{"formula": "a-AlMgOx (Al:Mg = 69:31)", "xc": "ML-r²SCAN+rVV10", "remark": "a learned potential made the glass", "modulus of elasticity [GPa]": 141}
{"formula": "amorphous In45Al29Ge18Sn8 oxide", "xc": "ML-r²SCAN+rVV10", "remark": "a learned potential made the glass", "modulus of elasticity [GPa]": 112}
{"formula": "a-Si-Sr-O-N (cation ratio Si:Sr = 57:43, N/(N+O) = 0.47)", "xc": "ML-r²SCAN+rVV10", "remark": "a learned potential made the glass", "modulus of elasticity [GPa]": 91}
{"formula": "a-BSiYOx (B:Si:Y = 40:34:26)", "xc": "ML-r²SCAN+rVV10", "remark": "a learned potential made the glass", "modulus of elasticity [GPa]": 69}
{"formula": "a-Ga–Sb–Se (3 at.% Ga, 43 at.% Sb and 54 at.% Se)", "xc": "ML-r²SCAN+rVV10", "remark": "a learned potential made the glass", "modulus of elasticity [GPa]": 20.6}
{"formula": "amorphous Co66Al34 oxynitride with 60% N", "xc": "ML-r²SCAN+rVV10", "remark": "a learned potential made the glass", "modulus of elasticity [GPa]": 137}
{"formula": "a-GeTe (atomic ratio Ge:Te = 25:75)", "xc": "ML-r²SCAN+rVV10", "remark": "a learned potential made the glass", "modulus of elasticity [GPa]": 19.9}
{"formula": "a-Fe–C (19 at.% Fe and 81 at.% C, 2.174 g/cc)", "xc": "ML-r²SCAN+rVV10", "remark": "a learned potential made the glass", "modulus of elasticity [GPa]": 228}
{"formula": "amorphous bismuth germanium magnesium oxide (Ge/(Bi+Ge+Mg) = 0.12, Mg/(Bi+Ge+Mg) = 0.05)", "xc": "ML-r²SCAN+rVV10", "remark": "a learned potential made the glass", "modulus of elasticity [GPa]": 44.9}
{"formula": "amorphous Fe55B39Si6", "xc": "ML-r²SCAN", "remark": "a learned potential made the glass; the modulus is about 15% above a fully relaxed glass's", "modulus of elasticity [GPa]": 225}
{"formula": "a-AlHfYOx (Al:Hf:Y = 72:18:10)", "xc": "ML-r²SCAN+rVV10", "remark": "a learned potential made the glass", "modulus of elasticity [GPa]": 148}
{"formula": "a-Ge–Te–Se (17 at.% Ge, 27 at.% Te and 56 at.% Se)", "xc": "ML-r²SCAN+rVV10", "remark": "a learned potential made the glass", "modulus of elasticity [GPa]": 15.3}
{"formula": "amorphous Si82P18 oxide", "xc": "ML-r²SCAN+rVV10", "remark": "a learned potential made the glass", "modulus of elasticity [GPa]": 63}
{"formula": "a-Hf-Y-O-N (cation ratio Hf:Y = 89:11, N/(N+O) = 0.5)", "xc": "ML-r²SCAN+rVV10", "remark": "a learned potential made the glass", "modulus of elasticity [GPa]": 158}
{"formula": "a-In–W–Te (50 at.% In, 33 at.% W and 17 at.% Te)", "xc": "ML-r²SCAN+rVV10", "remark": "a learned potential made the glass", "modulus of elasticity [GPa]": 59}
{"formula": "amorphous Ge13Se51S36", "xc": "ML-r²SCAN+rVV10", "remark": "a learned potential made the glass", "modulus of elasticity [GPa]": 11.3}
{"formula": "amorphous Te88Bi12 oxide", "xc": "ML-r²SCAN+rVV10", "remark": "a learned potential made the glass", "modulus of elasticity [GPa]": 43.6}
{"formula": "a-Zn-In-Ga-O (cation ratio Zn:In:Ga = 43:40:17)", "xc": "ML-r²SCAN+rVV10", "remark": "a learned potential made the glass", "modulus of elasticity [GPa]": 102}
{"formula": "a-HfZnOx (Hf:Zn = 59:41)", "xc": "ML-r²SCAN+rVV10", "remark": "a learned potential made the glass", "modulus of elasticity [GPa]": 126}
{"formula": "a-As–Te–Se–S (5 at.% As, 33 at.% Te, 4 at.% Se and 58 at.% S)", "xc": "ML-r²SCAN+rVV10", "remark": "a learned potential made the glass", "modulus of elasticity [GPa]": 14.7}
{"formula": "a-Sb–C–Se (5 at.% Sb, 77 at.% C and 18 at.% Se)", "xc": "ML-r²SCAN+rVV10", "remark": "a learned potential made the glass", "modulus of elasticity [GPa]": 92}
{"formula": "amorphous barium calcium aluminum oxide (Ca/(Ba+Ca+Al) = 0.12, Al/(Ba+Ca+Al) = 0.08)", "xc": "ML-r²SCAN+rVV10", "remark": "a learned potential made the glass", "modulus of elasticity [GPa]": 41.1}
{"formula": "a-AlBCaOx (Al:B:Ca = 37:34:29)", "xc": "ML-r²SCAN+rVV10", "remark": "a learned potential made the glass", "modulus of elasticity [GPa]": 76}
{"formula": "amorphous Hf90La10 oxynitride with 50% N", "xc": "ML-r²SCAN+rVV10", "remark": "a learned potential made the glass", "modulus of elasticity [GPa]": 152}
{"formula": "a-AlTiHfOx (Al:Ti:Hf = 71:21:8)", "xc": "ML-r²SCAN+rVV10", "remark": "a learned potential made the glass", "modulus of elasticity [GPa]": 155}
{"formula": "a-Si-Al-B-O-N (cation ratio Si:Al:B = 63:27:10, N/(N+O) = 0.14)", "xc": "ML-r²SCAN+rVV10", "remark": "a learned potential made the glass", "modulus of elasticity [GPa]": 93}
{"formula": "a-Ta–Se (11 at.% Ta and 89 at.% Se)", "xc": "ML-r²SCAN+rVV10", "remark": "a learned potential made the glass", "modulus of elasticity [GPa]": 15.3}
{"formula": "a-BiScHfOx (Bi:Sc:Hf = 57:23:20)", "xc": "ML-r²SCAN+rVV10", "remark": "a learned potential made the glass", "modulus of elasticity [GPa]": 70}
{"formula": "a-Al-Ca-Si-Mg-O-N (cation ratio Al:Ca:Si:Mg = 43:25:17:15, N/(N+O) = 0.15)", "xc": "ML-r²SCAN+rVV10", "remark": "a learned potential made the glass", "modulus of elasticity [GPa]": 112}
{"formula": "a-GaZrSiOx (Ga:Zr:Si = 54:24:22)", "xc": "ML-r²SCAN+rVV10", "remark": "a learned potential made the glass", "modulus of elasticity [GPa]": 101}
{"formula": "amorphous Hf58Si28Al14 oxide", "xc": "ML-r²SCAN+rVV10", "remark": "a learned potential made the glass", "modulus of elasticity [GPa]": 119}
{"formula": "amorphous silicon gallium lanthanum oxide (Ga/(Si+Ga+La) = 0.12, La/(Si+Ga+La) = 0.08)", "xc": "ML-r²SCAN+rVV10", "remark": "a learned potential made the glass", "modulus of elasticity [GPa]": 64}